Approximate values from a learned model for materials that may not exist:

compound	symmetry	theory	theoretical maximum power conversion efficiency of a 0.5 μm thick solar cell from direct absorption [%]
Bi2 Ca1 Po2 S2	R$\bar{3}$m	ML-r²SCAN+rVV10 shifted to the HSE06 gap	19.7
Cd1 Cr1 Rb2 Se6	I4/mmm	ML-r²SCAN+U+rVV10 shifted to the HSE06 gap	26.3
Bi1 Rb3 Se6 Y2	C2/m	ML-r²SCAN shifted to the HSE06 gap+SOC	8.3
C$_8$H$_{18}$Cl$_4$N$_2$O$_4$Pt	P2$_1$/c	ML-r²SCAN+rVV10 shifted to the HSE06 gap	0.4
Gd2MnIn2S2O6	C2/m	ML-r²SCAN shifted to the HSE06 gap	16.7
Ba2 Co1 O6 Pt1	P$\bar{3}$m1	ML-r²SCAN+U shifted to the HSE06 gap	7.9
K3RbRaCd3Sb2P2	P-1	ML-r²SCAN+rVV10 shifted to the HSE06 gap	27.2
CsFeBi2Se5	P21/c	ML-r²SCAN+rVV10 shifted to the HSE06 gap	24.6
Na1 Nb1 O8 P2	P2$_1$/c	ML-r²SCAN shifted to the HSE06 gap	0.0
Bi2 Cr1 O8 Sr1	C2/m	ML-r²SCAN+U shifted to the HSE06 gap	20.6
RhRuO3	R-3	ML-r²SCAN shifted to the HSE06 gap	24.9
Na3FeN2	Ibam	ML-r²SCAN shifted to the HSE06 gap	11.3
In2 Sb1 Se2	C2/m	ML-r²SCAN+rVV10 shifted to the HSE06 gap	18.1
Al2 F18 Ni3 Sb1 Zn3	C2/c	ML-r²SCAN+U shifted to the HSE06 gap	8.0
F1 O1 Sm1	P4/nmm	ML-r²SCAN shifted to the HSE06 gap	0.1
La3 O6 Ti1	Cmc2$_1$	ML-r²SCAN+U shifted to the HSE06 gap	18.3
Ba1 Cs2 Hg1 Si1 Te5	Pnma	ML-r²SCAN+rVV10 shifted to the HSE06 gap	21.4
Br5 K4 Rb1	C2/m	ML-r²SCAN+rVV10 shifted to the HSE06 gap	0.0
Na3Ba3Bi2As	P-62m	ML-r²SCAN+rVV10 shifted to the HSE06 gap	28.5
Ca1 Ir1 Li7 O12 Tl2 Zr1	R3	ML-r²SCAN shifted to the HSE06 gap	25.0
Cl7 Ga1 K4	P$\bar{1}$	ML-r²SCAN shifted to the HSE06 gap	0.0
C$_{19}$H$_{15}$AsO$_2$S	P$\bar{1}$	ML-r²SCAN+rVV10 shifted to the HSE06 gap	0.5
Ga1 Rb1 Te2	C2/c	ML-r²SCAN+rVV10 shifted to the HSE06 gap	11.3
Br6 Ca1 Cs1 Ho1	P$\bar{3}$1c	ML-r²SCAN+rVV10 shifted to the HSE06 gap	0.0
F1 Nb2 O7 Ta1	C2/c	ML-r²SCAN shifted to the HSE06 gap	0.1
Ni3 Rb2 Se4	Fmmm	ML-r²SCAN+rVV10 shifted to the HSE06 gap	13.7
PH$_{24}$C$_{20}$I$_4$N$_3$	P4/m	ML-r²SCAN+rVV10 shifted to the HSE06 gap	8.4
Al1 Nb1 O4	C2/m	ML-r²SCAN shifted to the HSE06 gap	0.0
Na2NiS2	Cmc21	ML-r²SCAN+rVV10 shifted to the HSE06 gap	4.6
C$_{10}$H$_9$O$_3$	P$\bar{1}$	ML-r²SCAN+rVV10 shifted to the HSE06 gap	1.0
Al1 Ir2 La3 O13 Yb1	P$\bar{1}$	ML-r²SCAN shifted to the HSE06 gap	28.4
F7H8N4In	P21	ML-r²SCAN+rVV10 shifted to the HSE06 gap	0.0